Surrogate-model predictions

crystal & method & remark & work of separation W_sep [J/m2] \\
\hline
FePd(101) [P4/mmm]/Ho(101̄1) [P6₃/mmc] interface & ML-estimated r2SCAN+rVV10 & - & 3.34 \\
Pnma YCuS2(100) on I4/mcm RbN3(001) & ML-estimated r2SCAN+rVV10 & - & 0.81 \\
R-3 ZnPdF6(01-12) on Fm-3m ZrO2(110) & ML-estimated r2SCAN+rVV10 & - & 1.02 \\
NbAs₂(001) [C2/m]/Mn₂Au(001) [I4/mmm] interface & ML-estimated r2SCAN+rVV10 & - & 3.17 \\
Pa(110) [I4/mmm]/Ni₂B(101) [I4/mcm] interface & ML-estimated r2SCAN+rVV10 & - & 4.52 \\
I4/mmm TaNi2(001) on P42/mnm TiO2(100) & ML-estimated r2SCAN+rVV10 & this method failed a lab check: work of separation & 1.45 \\
MgGeO₃(111̄) [C2/c]/CuAlO₂(011̄2) [R3̄m] interface & ML-estimated r2SCAN+rVV10 & - & 0.87 \\
TaN(112̄0) [P6̄m2]/V₂C(010) [Pbcn] interface & ML-estimated r2SCAN+rVV10 & - & 5.11 \\
TaNi₃(010) [Pmmn]/Au(110) [Fm3̄m] interface & ML-estimated r2SCAN+rVV10 & - & 3.85 \\
Pd₄Se(100) [P4̄2₁c]/CaZn₂As₂(101̄1) [P3̄m1] interface & ML-estimated r2SCAN+rVV10 & this method failed a lab check: work of separation & 1.93 \\
GeTe(100) [Fm3̄m]/LiCl(100) [Fm3̄m] interface & ML-estimated r2SCAN+rVV10 & - & 0.24 \\
Cmcm ScGe2(010) on P63/mcm Zr5Al3C(10-10) & ML-estimated r2SCAN+rVV10 & - & 3.52 \\
La₂O₂S(0001) [P3̄m1]/SrF₂(111) [Fm3̄m] interface & ML-estimated r2SCAN+rVV10 & - & 1.31 \\
Cu₂MgSiS₄(010) [Pmn2₁]/GdVO₄(100) [I4₁/amd] interface & ML-estimated r2SCAN+rVV10 & - & 0.76 \\
Cu(001) on top of HfN(110) (rock salt structure) & ML-estimated r2SCAN+rVV10 & this method has passed no lab check, and failed one on pairs that react & 3.02 \\
P63/mmc Re(0001) on P63/mcm Y5Ge3(0001) & ML-estimated r2SCAN+rVV10 & - & 3.21 \\
Nb₅Si₃(100) [I4/mcm]/Re(101̄1) [P6₃/mmc] interface & ML-estimated r2SCAN+rVV10 & - & 5.03 \\
Mo₅Si₃(110) [I4/mcm]/Fe₂B(101) [I4/mcm] interface & ML-estimated r2SCAN+rVV10 & - & 4.62 \\
Ir(111) on top of Sc-terminated ScB₂(112̄1) (aluminium diboride structure) & ML-estimated r2SCAN+rVV10 & this method has passed no lab check, and failed one on pairs that react & 3.45 \\
ScSb(100) [Fm3̄m]/Hf₃Al₃C₅(0001) [P6₃/mmc] interface & ML-estimated r2SCAN+rVV10 & - & 1.84 \\
Ti₅Te₄(100) [I4/m]/MoN(112̄0) [P6₃mc] interface & ML-estimated r2SCAN+rVV10 & - & 1.96 \\
Pn-3m Cu2O(111) on R-3c InF3(01-12) & ML-estimated r2SCAN+rVV10 & - & 1.14 \\
Al₂O₃(011̄2) [R3̄c]/Sr₂Si(100) [Pnma] interface & ML-estimated r2SCAN+rVV10 & - & 1.03 \\
LaS(100) [Fm3̄m]/Cu₂O(110) [Pn3̄m] interface & ML-estimated r2SCAN+rVV10 & this method failed a lab check: work of separation & 1.89 \\
Tb(101̄0) [P6₃/mmc]/TiAl₃(112) [I4/mmm] interface & ML-estimated r2SCAN+rVV10 & - & 2.52 \\
TaTe₂(201̄) [C2/m]/PbSb₂O₆(112̄0) [P3̄1m] interface & ML-estimated r2SCAN+rVV10 & this method failed a lab check: work of separation & 0.32 \\
Fm-3m LaSe(100) on Fm-3m ScSe(100) & ML-estimated r2SCAN+rVV10 & - & 0.59 \\
Fm-3m VN(100) on P-4m2 InGaSb2(100) [zincblende (110)] & ML-estimated r2SCAN+rVV10 & this method failed a lab check: work of separation & 0.66 \\
Pnma TlAgTe(001) on R-3 MgPdF6(0001) & ML-estimated r2SCAN+rVV10 & - & 1.13 \\
Al(110) [Fm3̄m]/RuSb₂(110) [Pnnm] interface & ML-estimated r2SCAN+rVV10 & this method failed a lab check: work of separation & 1.47 \\
Pnma Sn2S3(001) on P21/c XeF3(10-1) & ML-estimated r2SCAN+rVV10 & - & 0.2 \\
YSi₂(101) [I4₁/amd]/Mo₂GaC(0001) [P6₃/mmc] interface & ML-estimated r2SCAN+rVV10 & - & 3.95 \\